* BiPtK in P-6m2: ML-r2SCAN+rVV10 predicted band gap 0.00 eV
* Sc3Mn4In5As2Ir2 in R3m: ML-r2SCAN+rVV10 formation energy -0.54 eV atom⁻¹